Surrogate-model predictions

## Pnma PdGe(111) on P6222 NbGe2(10-10)
estimated r2SCAN+rVV10 results
work of separation (WoS): 2.6 J/m2

## cubic niobium-tin(110)/cubic ScNiSb(110) interface
estimated r2SCAN+rVV10 results
remark: this method failed a lab check: work of separation
work of separation (WoS): 3.1 J/m2

## cubic titanium nitride (100)/monoclinic Ba3P14(010) interface
estimated r2SCAN+rVV10 results
remark: this method failed a lab check: work of separation
work of separation (WoS): 0.6 J/m2

## monoclinic molybdenum dioxide (10-1)/cubic boron arsenide (110) interface
estimated r2SCAN+rVV10 results
remark: this method failed a lab check: work of separation
work of separation (WoS): 2.7 J/m2

## rhombohedral HgIn(10-14)/trigonal magnesium chloride (0001) interface
estimated r2SCAN+rVV10 results
remark: this method failed a lab check: work of separation
work of separation (WoS): 0.2 J/m2

## cubic molybdenum(111)/hexagonal LaGa2(0001) interface
estimated r2SCAN+rVV10 results
work of separation (WoS): 4.2 J/m2

## cubic rhodium silicide (110)/cubic boron phosphide (100) interface
estimated r2SCAN+rVV10 results
remark: this method failed a lab check: work of separation
work of separation (WoS): 2.7 J/m2

## hexagonal cobalt(0001)/cubic barium stannate (100) interface
estimated r2SCAN+rVV10 results
remark: this method failed a lab check: work of separation
work of separation (WoS): 1.8 J/m2

## tetragonal pentatungsten trisilicide (100)/orthorhombic zirconium monosilicide (001) interface
estimated r2SCAN+rVV10 results
work of separation (WoS): 2.5 J/m2

## tetragonal Ta2Ni(101)/titanium disilicide (010) (Cmcm) interface
estimated r2SCAN+rVV10 results
work of separation (WoS): 4.7 J/m2

## cubic nickel(111)/hexagonal tungsten disulfide (0001) interface
estimated r2SCAN+rVV10 results
remark: this method failed a lab check: work of separation
work of separation (WoS): 1.3 J/m2

## orthorhombic SrNbO3(010)/orthorhombic chrome carbide (100) interface
estimated r2SCAN+rVV10 results
work of separation (WoS): 3.2 J/m2

## orthorhombic ditungsten carbide (111)/orthorhombic AlGaN2(110) [wurtzite (10-10)] interface
estimated r2SCAN+rVV10 results
remark: this method failed a lab check: work of separation
work of separation (WoS): 2.8 J/m2

## C2/m Pt3Si(11-1) on P63/mmc CrSb(0001)
estimated r2SCAN+rVV10 results
work of separation (WoS): 3 J/m2

## cubic TiRe(110)/rhombohedral KYS2(10-14) interface
estimated r2SCAN+rVV10 results
remark: this method failed a lab check: work of separation
work of separation (WoS): 1.5 J/m2

## hexagonal Nb2AlC(0001)/orthorhombic phosphorus(010) interface
estimated r2SCAN+rVV10 results
remark: this method failed a lab check: work of separation
work of separation (WoS): 3.1 J/m2